Machine-learning estimates, not calculations

Pm-3m ZrRh3(110) on P43212 Cu2S(100)
functional: ML-estimated r2SCAN+rVV10
remark: this method failed a lab check: work of separation
separation work: 2.36 J/m²

TaN(10-11) [P-62m]/tetragonal NiSi3P4(100) junction
functional: ML-estimated r2SCAN+rVV10
remark: this method failed a lab check: work of separation
separation work: 2.36 J/m²

rock-salt ErAs(100)/cubic LaH2(111) junction
functional: ML-estimated r2SCAN+rVV10
separation work: 1.3 J/m²

trigonal SrMg2Bi2(10-11)/orthorhombic Si2N2O(010) junction
functional: ML-estimated r2SCAN+rVV10
separation work: 1.56 J/m²